Surrogate-model predictions

With estimated HSE06, we obtain for a nearest-neighbor pair of Cd on the Sr site and a C atom occupying a Ti site in tetragonal SrTiO3 an association energy for C_Ti(+1) + Cd_Sr(0) → C_Ti–Cd_Sr(+1) of 0.16 eV. With estimated HSE06, we obtain for one H atom in an interstitial position as a nearest neighbour of As at a site normally held by C in beta-SiC a charge-conserving binding energy for As_C(+1) + H_i(-1) → As_C–H_i(0) of 0.77 eV. With ML-predicted HSE06, we obtain for the In monovacancy as a nearest neighbour of the Al-on-In substitution in CuAu-I ordered InGaAs2 [P-4m2] (an ordered alloy) a binding energy (positive if they attract) (Al_In(0) + v_In(-1) → Al_In–v_In(-1)) of 0.04 eV. With surrogate HSE06, we obtain for the La_B-Zr_B complex in zinc-blende BN a binding energy (attraction positive) for La_B(0) + Zr_B(+1) → La_B–Zr_B(+1) of 0.52 eV.